{"formula": "amorphous La77Al13Y10 oxynitride with 65% N", "xc": "ML-r2SCAN+rVV10", "remark": "a learned potential made the glass", "density [g/cm³]": 5.8}